Machine-learning estimates, not calculations

surrogate r²SCAN+rVV10 run on Li(100)/ZrSiS(001) interface finished: work of separation = 1.29 J/m²
surrogate r²SCAN+rVV10 run on BaNb4O6(001)/Ca4As2O(001) interface (remark: this method failed a lab check: work of separation) finished: work of separation = 0.93 J/m²
surrogate r²SCAN+rVV10 run on Sm(0001)/Zr2Ni(101) interface finished: work of separation = 2.76 J/m²
surrogate r²SCAN+rVV10 run on Pm-3m RuAl(111) on P63/mmc SrCuAs(11-20) (remark: this method failed a lab check: work of separation) finished: work of separation = 2.88 J/m²
surrogate r²SCAN+rVV10 run on LaS(100)/Co2B(110) interface finished: work of separation = 2.42 J/m²
surrogate r²SCAN+rVV10 run on InGaN2(010) [wurtzite (10-10)]/CaCl2(100) interface finished: work of separation = 0.59 J/m²
surrogate r²SCAN+rVV10 run on WC(11-20)/Hf3AlN(001) interface finished: work of separation = 4.23 J/m²
surrogate r²SCAN+rVV10 run on LaPt2(111)/BaSiO3(001) interface (remark: this method failed a lab check: work of separation) finished: work of separation = 1.13 J/m²